Estimates from a network trained on simulations for real and hypothetical materials (not simulated directly).

Formula	Symmetry	Case	Theory	Formation enthalpy [eV]
Ag2InAlTe4	I-4	neutral Al vacancy, Al-rich	ML-r²SCAN+rVV10	2.99
orthorhombic strontium beryllium arsenide Sr2BeAs2	Ibam	neutral strontium vacancy defect, Sr-rich limit	ML-r²SCAN+rVV10	3.92
rhombohedral manganese molybdenum oxide MnMoO2	R-3m	neutral oxygen vacancy defect, O-rich limit	ML-DFT-r2SCAN	4.40
trigonal La2O2Se	P-3m1	neutral lanthanum vacancy defect, La-rich limit	ML-DFT-r2SCAN	10.78
triclinic barium manganese palladium oxide Ba5MnPd2O10	P1	neutral barium vacancy defect, Ba-rich limit	ML-DFT-r2SCAN	6.66
tetragonal Hg3SiO2F6	I-4m2	neutral silicon vacancy defect, Si-rich limit	ML-r²SCAN+rVV10	13.79
Ba3Si2N4	Imma	neutral N vacancy, N-rich	ML-DFT-r2SCAN	2.97
monoclinic copper manganese scandium selenide CuMnScSe3	P2_1/m	neutral selenium vacancy defect, Se-rich limit	ML-r²SCAN+rVV10	2.91
orthorhombic ordered Mg0.75Cd0.25Se	Pmn2_1	neutral magnesium vacancy defect, Mg-rich limit	ML-r²SCAN+rVV10	5.68
trigonal calcium silver antimonide CaAg4Sb2	P31m	neutral calcium vacancy defect, Ca-rich limit	ML-r²SCAN+rVV10	2.80
Li2ThN2	P-3m1	neutral N vacancy, N-rich	ML-r²SCAN+D4	4.63
Sc3AsO6	P21/c	neutral O vacancy, O-rich	ML-r²SCAN+rVV10	4.51
triclinic ordered Mg2.875Hg0.125N2	P1	neutral magnesium vacancy defect, Mg-rich limit	ML-DFT-r2SCAN	3.95
orthorhombic lanthanum magnesium germanide La3Mg4Ge4	Immm	neutral lanthanum vacancy defect, La-rich limit	ML-DFT-r2SCAN	2.56
monoclinic thallium promethium erbium sulfide Tl3Pm2ErS6	C2/m	neutral thallium vacancy defect, Tl-rich limit	ML-r²SCAN+rVV10	1.34
FePt5	P1	neutral Fe vacancy, Fe-rich	ML-DFT-r2SCAN	1.66
La2NaTe	Cmcm	neutral Na vacancy, Na-rich	ML-DFT-r2SCAN	0.69
monoclinic Sc5AsS5	C2/m	neutral arsenic vacancy defect, As-rich limit	ML-DFT-r2SCAN	3.79
orthorhombic cesium copper oxide Cs2CuO2	Immm	neutral oxygen vacancy defect, O-rich limit	ML-DFT-r2SCAN	2.54
hexagonal Co3Ru intermetallic	P-6m2	neutral cobalt vacancy defect, Co-rich limit	ML-DFT-r2SCAN	1.51
monoclinic Ag5ZnGa6 intermetallic	C2/m	neutral zinc vacancy defect, Zn-rich limit	ML-DFT-r2SCAN	0.23
orthorhombic ScMn6Co2 intermetallic	Immm	neutral scandium vacancy defect, Sc-rich limit	ML-DFT-r2SCAN	3.16
orthorhombic iron tantalum oxide FeTaO4	Pnc2	neutral oxygen vacancy defect, O-rich limit	ML-DFT-r2SCAN	4.46
rhombohedral magnesium bismuth oxide Mg6BiO12	R-3	neutral magnesium vacancy defect, Mg-rich limit	ML-DFT-r2SCAN	8.58